Surrogate-model predictions

ML-predicted HSE06 run on hafnium oxide (HfO2) (space group #29), defect pair of Ta substituting for Hf and the Be interstitial (Ta_{Hf}–Be_{i}) (remark: shallow levels aren't counted) finished: transition level (5-/7-) above Ev = 6.01 eV